# A fitted model's guesses (not calculations)

an ML model of the study of a defect (r2SCAN, against HSE06's band edges) gives Fe on Al's site in GaAl7N8 in Cm (remark: further charges may be stable) a defect formation energy for a midgap Fermi level, minimized over the allowed atomic chemical potentials of 1.55 eV.